{"formula": "SrBPO5", "sg": "P3_121", "case": "temp. 300 K", "xc": "ML-r2SCAN", "lattice thermal conductivity along the c axis [W/(m·K)]": 3.20}
{"formula": "MnGe3S8F48", "sg": "C2/m", "case": "temp. 300 K", "xc": "ML-r2SCAN", "lattice thermal conductivity along the c axis [W/(m·K)]": 0.54}